Estimated by a model fitted to DFT

Within ML-predicted HSE06, a defect pair of a Zr substitutional on Zn and a Na interstitial (Zr(Zn)–Na(i)) in wurtzite zinc oxide (space group #186) is found to have a binding energy of the complex (positive if bound) for Fermi energy at mid-gap of -0.96 eV. A defect pair of an Al-on-N antisite defect and a Be substitutional on Al (Al(N)–Be(Al)) in 2H-aluminum nitride was studied in estimated HSE06, where its binding energy of the complex (positive if bound) for neutral pair from neutral constituents equals 3.83 eV. A defect pair of a Be substitutional on Zr and a H interstitial (Be(Zr)–H(i)) in monoclinic zirconia was studied in estimated HSE06, where its binding energy of the complex (positive if bound) for Fermi level at the host's own trapped hole's level equals 0.48 eV. O on N's site next to interstitial Ga in wurtzite GaN (space group P63mc) was studied in ML-estimated HSE06, where its binding energy of the complex (positive if bound) for neutral pair from neutral constituents equals 0.82 eV. A defect pair of a C substitutional on O and a Cu interstitial (C(O)–Cu(i)) in alpha-alumina (space group #167) was studied in surrogate HSE06, where its binding energy of the complex (positive if bound) for (C(O)-Cu(i))′′′ from C(O)′′ + Cu(i)′ equals 0.75 eV. Within ML-predicted HSE06, a defect pair of a Zr substitutional on Hf and a Na interstitial (Zr(Hf)–Na(i)) in HfO2 (hafnium oxide) (space group #29) is found to have a binding energy of the complex (positive if bound) for neutral pair from neutral constituents of 0.41 eV. A defect pair of a substitutional Bi atom and a vanadium interstitial in c-silicon was studied in ML-estimated HSE06, where its binding energy of the complex (positive if bound) for (Bi(Si)-vanadium(i))^•• from Bi(Si)^• + vanadium(i)^• equals -0.15 eV. Within estimated HSE06, a defect pair of a H interstitial and a Na interstitial (H(i)–Na(i)) in rhombohedral lanthanum aluminate (space group #167) is found to have a binding energy of the complex (positive if bound) for neutral pair from neutral constituents of 2.56 eV.